Surrogate-model predictions

HfH2(112) [I4/mmm]/NbAs(001) [I41md] junction
functional: ML-estimated r2SCAN+rVV10
separation work: 3 J m-2

Nb3Se4(10-10) [P63/m]/Ba3MgNb2O9(11-20) [P-3m1] junction
functional: ML-estimated r2SCAN+rVV10
remark: this method failed a lab check: work of separation
separation work: 1.5 J m-2

ZrW2(100) [Fd-3m]/Ta2C(01-11) [P-3m1] junction
functional: ML-estimated r2SCAN+rVV10
separation work: 4.5 J m-2

Cu2ZnGeS4(001) [I-42m]/BeSe(110) [F-43m] junction
functional: ML-estimated r2SCAN+rVV10
separation work: 0.3 J m-2

Pm-3m YbPd(110) on P-3m1 Sm2O2S(0001)
functional: ML-estimated r2SCAN+rVV10
remark: this method failed a lab check: work of separation
separation work: 1.3 J m-2

ScN(001) covered by Cu3Au(111)
functional: ML-estimated r2SCAN+rVV10
remark: this method failed its lab check
ideal work of separation (W_sep): 1.5 J m-2

Ti(10-11) [P63/mmc]/MoSi2(110) [I4/mmm] junction
functional: ML-estimated r2SCAN+rVV10
separation work: 4.5 J m-2

ScSe(100) [Fm-3m]/Ge(100) [Fd-3m] junction
functional: ML-estimated r2SCAN+rVV10
remark: this method failed a lab check: work of separation
separation work: 1.7 J m-2

V5Si3(101) [I4/mcm]/MgTa2O6(101) [P42/mnm] junction
functional: ML-estimated r2SCAN+rVV10
remark: this method failed a lab check: work of separation
separation work: 2 J m-2

Al-terminated AlB2(0001) covered by Na(110)
functional: ML-estimated r2SCAN+rVV10
remark: this method has passed no lab check, and failed one on pairs that react
ideal work of separation (W_sep): 1 J m-2

Pa-3 CuS2(100) on I4/mmm Ba2ZnN2(001)
functional: ML-estimated r2SCAN+rVV10
remark: this method failed a lab check: work of separation
separation work: 1 J m-2

Fm-3m YB12(111) on P63/mmc SrAgP(0001)
functional: ML-estimated r2SCAN+rVV10
remark: this method failed a lab check: work of separation
separation work: 1.3 J m-2

polar orthorhombic hafnia-type ZrO2(110) covered by Ag(001)
functional: ML-estimated r2SCAN+rVV10
remark: this method failed a lab check: a work of adhesion's change between two substrates
ideal work of separation (W_sep): 0.9 J m-2

Pm-3m LaCd(110) on Fm-3m Ir2P(110)
functional: ML-estimated r2SCAN+rVV10
separation work: 3.7 J m-2

MoS2(0001) [P63/mmc]/BaCO3(001) [Pnma] junction
functional: ML-estimated r2SCAN+rVV10
separation work: 0.3 J m-2

TiSb2(112) [I4/mcm]/Ti(0001) [P63/mmc] junction
functional: ML-estimated r2SCAN+rVV10
separation work: 3.1 J m-2